Estimates for ideal, clean interfaces

Formula; Functional; Remark; Work of separation [J/m²]
Al3Sc(111)/MoN(10−11) (δ-MoN type) interface; ML-r2SCAN+rVV10; this method has passed no lab check, and failed one on pairs that react; 3.35
hexagonal MnBi(10-10) covered by tetragonal Sn(110); ML-r2SCAN+rVV10; -; 1.13
2H-AgAlO2(10-10) covered by orthorhombic Pd3S(111); ML-r2SCAN+rVV10; this method failed a lab check: work of separation; 1.19
CsCl-type TlCl(100) covered by cubic ZnS(100); ML-r2SCAN+rVV10; -; 0.41
Pmmn RuB2(100) on Fm-3m Pd(100); ML-r2SCAN+rVV10; -; 4.29
tetragonal CaMoO4(001) covered by tetragonal Ca3BN3(110); ML-r2SCAN+rVV10; -; 1.04
Al3Sc(111)/N-terminated Ti3AlN(001) (antiperovskite type) interface; ML-r2SCAN+rVV10; this method has passed no lab check, and failed one on pairs that react; 2.46
cubic Yb(100) covered by tetragonal CuAl2(211); ML-r2SCAN+rVV10; -; 2.23
hexagonal Mg(10-10) covered by B2 ErMg(100); ML-r2SCAN+rVV10; -; 1.69
tetragonal ZnGa2Se4(001) covered by hexagonal Tc(10-11); ML-r2SCAN+rVV10; this method failed a lab check: work of separation; 2.9
P2/c InNbO4(110) on R-3m NaInS2(10-14); ML-r2SCAN+rVV10; -; 0.91
tetragonal Zr3Te(101) covered by monoclinic Co2Al9(101); ML-r2SCAN+rVV10; -; 2.69